Machine-learning estimates, not calculations

Q: What does ML-HSE06 give for a complex of one Mg atom in place of a host Hf atom and Be at an interstitial site at nearest-neighbour separation in HfO2 [Pca21]?
A: The binding energy (positive if they attract) (Mg_Hf(-2) + Be_i(+2) → Mg_Hf–Be_i(0)) is 1.6 eV.